Surrogate-model predictions

Q: What does ML-r2SCAN+rVV10 give for the tetragonal copper zinc germanium selenide (001)/orthorhombic Cs2Se3 (010) interface?
A: The work of separation W_sep is 0.45 J/m2.

Task: estimate the ML-r2SCAN+rVV10 result for the C49 zirconium disilicide (001)/cubic Ba3SnO (110) interface.
Answer: work of separation W_sep 1.21 J/m2

Q: What does ML-r2SCAN+rVV10 give for the tetragonal CZTSe (100)/cubic ceria (110) interface?
A: The work of separation W_sep is 0.35 J/m2.

Q: What does ML-r2SCAN+rVV10 give for P21/c MoO2(10-1) on Pm-3m ScAl3(111)?
A: The work of separation W_sep is 2.81 J/m2.

Q: What does ML-r2SCAN+rVV10 give for the hexagonal praseodymium (0001)/orthorhombic RbO (011) interface (remark: this method failed a lab check: work of separation)?
A: The work of separation W_sep is 0.39 J/m2.

Task: estimate the ML-r2SCAN+rVV10 result for Fd-3m SrPd2(111) on Fm-3m NaCl(100) (remark: this method failed a lab check: work of separation).
Answer: work of separation W_sep 0.46 J/m2

Task: estimate the ML-r2SCAN+rVV10 result for the hexagonal dysprosium (0001)/fluorite-type praseodymium dihydride (110) interface.
Answer: work of separation W_sep 1.88 J/m2

Task: estimate the ML-r2SCAN+rVV10 result for the rhombohedral nickel subsulfide (10-11)/tetragonal tin monoxide (001) interface (remark: this method failed a lab check: work of separation).
Answer: work of separation W_sep 0.58 J/m2

Q: What does ML-r2SCAN+rVV10 give for the C49 zirconium disilicide (001)/α-Ta (100) interface?
A: The work of separation W_sep is 3.95 J/m2.

Q: What does ML-r2SCAN+rVV10 give for Pm-3n V3Ge(110) on P-6m2 MoP(10-10)?
A: The work of separation W_sep is 4.61 J/m2.

Task: estimate the ML-r2SCAN+rVV10 result for the interface between sodium (110) and titanium dioxide (110) (brookite type) (remark: this method failed a lab check: a work of adhesion's change between two substrates).
Answer: work of separation W_sep 1.37 J/m2

Task: estimate the ML-r2SCAN+rVV10 result for P63/mmc Co(10-10) on I41/a SrZnF4(001) (remark: this method failed a lab check: work of separation).
Answer: work of separation W_sep 0.94 J/m2